Surrogate-model predictions

Compound; Symmetry; System; Theory; Result
wurtzite GaN; P63mc; S_N substitutional defect immediately neighbouring the As-on-Ga substitution; ML-estimated HSE06; binding energy at E_F = the conduction band's bottom 0.57 eV
diamond cubic Si; Fd-3m; extra, interstitial N atom beside a Mn atom at an interstitial site; surrogate HSE06; fixed-charge binding energy (q = 0) 2.37 eV
polar orthorhombic HfO2; -; As on O's site next to Mo on Hf's site; ML-HSE06; complex binding energy for total charge -1 0.8 eV
germanium; -; Ga-on-Ge substitution paired with an extra Cu atom between lattice sites at nearest-neighbour distance; estimated HSE06; binding energy (positive if they attract) (between neutral defects) 1.16 eV
α-Al2O3; -; substitutional Se on the O site immediately neighbouring substitutional Zr on the Al site; estimated HSE06; pair binding energy at total charge 0 0.37 eV
quartz (SiO2); P3221; empty Si lattice site immediately neighbouring B on the Si sublattice; ML-estimated HSE06; binding energy for B_Si(-1) + v_Si(-1) → B_Si–v_Si(-2) 0.37 eV
monoclinic ZrO2; -; one Mn atom in an interstitial position next to Cu at an interstitial site; surrogate HSE06; energy released by the reaction Cu_i(+1) + Mn_i(+1) → Cu_i–Mn_i(+2) 0.31 eV
HfZrO4; Pc; single F atom replacing O next to one Zn atom in place of a host Hf atom, an ordered alloy; ML-HSE06; binding energy when E_F lies at the host's own trapped hole's level 0.23 eV
C; Fd-3m; O_C-C_i complex; ML-HSE06; binding energy (positive if they attract) (O_C(-1) + C_i(-1) → O_C–C_i(-2)) 4.83 eV
4H-SiC; -; S occupying one C site paired with Co at an interstitial site at nearest-neighbour distance; ML-HSE06; fixed-charge binding energy for S_C(+1) + Co_i(0) → S_C–Co_i(+1) 0.99 eV
zinc-blende GaAs; F-43m; one Si atom in place of a host As atom with Cr at an interstitial site as its nearest neighbour; ML-predicted HSE06; pair binding energy at total charge 0 0.56 eV
hexagonal La2O3; -; N_O-Cl_i pair; ML-predicted HSE06; pair binding energy (N_O(0) + Cl_i(+1) → N_O–Cl_i(+1)) 0.81 eV
β-Si3N4; P63/m; Be_Si-O_N complex; estimated HSE06; binding energy of the pair in charge state 0 1.65 eV
wurtzite AlN; -; Mg_Al-Fe_i complex; surrogate HSE06; binding energy with pair and constituents neutral 3.68 eV